Neural-network predictions for real and hypothetical materials (not first-principles results):

ML-r2SCAN+rVV10 run on Ge2Bi5 (P-3m1) finished: Debye sound velocity vD = 1.6 km s⁻¹
ML-DFT-r2SCAN run on Pt6YGa8 (R-3) finished: predicted band gap including spin-orbit coupling = 0.0 eV
ML-r2SCAN with spin–orbit coupling run on LiBiSeS (R3m) finished: valence-band spin splitting = 47.5 meV
ML-DFT-r2SCAN run on Y11Mg34Al11Si2 (Cm) finished: reflectance at 650 nm = 66 %
ML-DFT-r2SCAN run on FrRb(O2)2 (C2/m) finished: ionic part of the relative permittivity = 4.2
ML-DFT-r2SCAN run on Y4Ir3Cu (P4/mmm) finished: predicted band gap including spin-orbit coupling = 0.0 eV
ML-DFT-r2SCAN run on Sr2BaSn6 (C2/m) finished: formation energy per atom including spin-orbit coupling = -0.6 eV per atom
ML-DFT-r2SCAN run on ScNi4Al8 (I4/mmm) finished: absorption cross section per unit volume of a small sphere in water from 700 to 1350 nm = 5.7 μm²/μm³
ML-DFT-r2SCAN run on SrCoIn4 (Pmma) finished: average volume per atom = 23 A^3/atom
ML-DFT-r2SCAN run on CaSc2Te4 (Pnma) finished: effective hole mass along the crystallographic c axis = 0.7 m₀
ML-r2SCAN+U and HSE06 run on CdWF6 (R-3) finished: ionic part of the relative permittivity = 3.3
ML-r2SCAN+rVV10 run on C18H38FeAs14Ni (P-1) finished: magnetization = 0.03 T
ML-DFT-r2SCAN run on BaZrGe2O7 (C2) finished: largest longitudinal piezoelectric modulus d = 5 pC/N
ML-DFT-r2SCAN run on RhIr2 (I4/mmm) finished: universal anisotropy = 0.21
ML-r2SCAN+rVV10 run on B2 TiTc(100)/antiperovskite Sr3BiN(110) finished: interface dipole = 2.9 eV
ML-DFT-r2SCAN run on HfAu (Cmcm) finished: unscreened intraband plasma energy = 3.9 eV
ML-r2SCAN+rVV10 shifted to the HSE06 gap run on C14H8N2O8 (P-1) finished: absorption coefficient at 589 nm from direct transitions = 0 per μm
ML-GW (G0W0@r2SCAN) run on CuNaW2O8 (C2/c) finished: predicted direct gap Eg,dir with spin-orbit coupling included = 1.9 eV
ML-r2SCAN+U run on Fe9Ni3Pd4N24 (C2) finished: d ln M/d ln V = 1.2
ML-DFT-r2SCAN run on Lu2ReN2 (Pnma) finished: electronic density of states at the Fermi level N(EF) = 0.27 per eV per atom
ML-DFT-r2SCAN run on Fe3Ga5 (Im-3m) finished: incompressibility K = 111 GPa
ML-DFT-r2SCAN run on NaTlSeO4 (P31c) finished: formation energy per atom including spin-orbit coupling = -1.1 eV per atom
ML-DFT-r2SCAN run on Zr2PdGa9 (P4/mmm) finished: plasmonic quality factor −ε1/ε2 at 633 nm = 0.3
ML-DFT-r2SCAN run on HgAl2S4 (I-4) finished: longitudinal speed of sound = 4.3 km s⁻¹